Surrogate-model predictions for possibly hypothetical materials.

Compound	Space group	Case	Functional	Remark	Formation energy ΔE_f with the Fermi level at the center of the bandgap [eV]
KPrTe2	Fd-3m, cubic	Pr self-interstitial, at the chemical potential limit most favorable to the defect	ML-r²SCAN+rVV10 with HSE06 band edges	further charges may be stable	0.66